Estimates, from a fitted model

ML-estimated lattice parameter [Å]:
Gd2P3Ni5 (P4/mnc) = 7.51
terbium magnesium silicide (Tb2MgSi2) (P4/mbm) = 7.14
LiS14 (R-3m) = 11.03
DyB2C (R-3m) = 5.188
barium europium oxide (Ba0.2Eu0.8O) (Fm-3m) = 5.729
sodium samarium selenide (NaSmSe2) (R-3m) = 4.179
Rb3LiGeSe4 (P-43m) = 10.12
strontium ytterbium titanium oxide (Sr6Yb2Ti4O17) (P6_3/mmc) = 5.695
scandium iron oxide (Sc0.8Fe0.2O2) (P4_2/mnm) = 5.565
magnesium samarium telluride (MgSm2Te4) (I-43d) = 12.25
niobium vanadium boride (Nb0.7V0.3B2) (P6/mmm) = 3.147
Cs3YS3O12 (R3c) = 10.62
TbCuBi2 (P4/nmm) = 4.312
Cs3Re3O4Cl4 (Fm-3m) = 8.88
K7BaNd2B15O30 (R32) = 12.48
indium sulfide iodide (I4_1/a) = 6.169
dysprosium magnesium carbide (Dy2MgC2) (P4/mbm) = 6.48
manganese zinc selenide (Mn5ZnSe) (P4/mmm) = 5.001
Sc-Ti-Al compound Sc0.3Ti0.7Al3 (Pm-3m) = 4.080
cesium calcium arsenide (CsCaAs) (P4/nmm) = 5.106
Ti2MgC (P63/mmc) = 3.030
Pb0.31Sr0.69Ti0.995Mn0.005O3 (P4mm) = 3.791
Zr3AlCN (P63/mmc) = 3.301
CaRuPO (P4/nmm) = 3.996